# Estimates from a network trained on simulations for possibly hypothetical materials (not first-principles results)

With ML-r2SCAN+rVV10, we obtain for BaTi4Te8 in C2/m a shear modulus of elasticity of 17.1 GPa. With ML-DFT (r2SCAN), we obtain for the ZrO2–Y3Zn interface, with 4.5 interfacial O atoms per nm² (remark: a learned potential made the glass; this method failed a lab check) a gate electrode EWF of 3.50 eV.